Estimates for ideal, clean interfaces

ML-r2SCAN+rVV10 predicts that a P-3m1 SrMg2Sb2(0001)/I4/mmm Sr4P2O(101) junction has a work of separation per unit area of 1.1 J/m^2. ML-r2SCAN+rVV10 gives Hf(0001) on GeO2(100) (rutile structure) (remark: this method failed a lab check: a work of adhesion's change between two substrates) an interface separation energy of 5.8 J/m^2. ML-r2SCAN+rVV10 predicts that a P-421c Pd4S(100)/Pna21 MgGeN2(010) junction (remark: this method failed a lab check: work of separation) has a work of separation per unit area of 2.4 J/m^2. ML-r2SCAN+rVV10 gives a P6/mmm ScB2(0001)/I4/mcm Mo2B(101) junction a work of separation per unit area of 5.7 J/m^2. ML-r2SCAN+rVV10 predicts that a Pm-3m MgAg(100)/Fm-3m GeTe(100) junction (remark: this method failed a lab check: work of separation) has a work of separation per unit area of 1.1 J/m^2.